Al7Be4BO16 in P1, (1 0 -1)-oriented surface
functional: an ML model of the study of adsorption in HSE06 (starting from r2SCAN's structures)
OH adsorption energy (HSE06): 1.0 eV

Ga15CoNi4Pd8Au2 in P4/mmm, (210) surface
functional: an ML model of the study of adsorption in HSE06+D4 (starting from r2SCAN's structures)
E_ads of H2O (HSE06+D4): -0.5 eV

DyCrWO6 in Cmm2, (100) surface
functional: ML-r²SCAN
DFT-r2SCAN CH3 adsorption energy: 0.1 eV

TiInO2N in Pma2, (1 0 0)-oriented surface
functional: an ML model of the study of adsorption in HSE06 (starting from r2SCAN's structures)
CO adsorption energy (HSE06): -0.7 eV

GaNiTi in P63/mmc, (0001)-oriented surface
functional: ML-r²SCAN
DFT-r2SCAN H2O adsorption energy: -0.9 eV

Rh9Zr2Sc in P4/mmm, (0 0 1)-oriented surface
functional: an ML model of the study of adsorption in HSE06+D4 (starting from r2SCAN's structures)
E_ads of CO (HSE06+D4): -2.7 eV

La4N2S3 in C2/m, (131) surface
functional: an ML model of the study of adsorption in HSE06 (starting from r2SCAN's structures)
CO adsorption energy (HSE06): -1.1 eV

AgPtTe4 in C2/m, (110) surface
functional: ML-r²SCAN
adsorption energy E_ads of F at the r2SCAN level: 0.3 eV

Ru27Ni4Fe2 in P1, (0 0 1)-oriented surface
functional: ML-r²SCAN
adsorption energy E_ads of C at the r2SCAN level: 1.4 eV

Sc15Te19 in R-3c, (10-14)-oriented surface
functional: an ML model of the study of adsorption in HSE06 (starting from r2SCAN's structures)
H2O adsorption energy (HSE06): -1.0 eV

SnNi2Te2 in P63/mmc, (0001)-oriented surface
functional: ML-RPBE
RPBE-calculated adsorption energy E_ads for COOH: 0.8 eV

InCu3 in Pmmn, (1 0 2)-oriented surface
functional: ML-RPBE
Ead of N using RPBE: 1.2 eV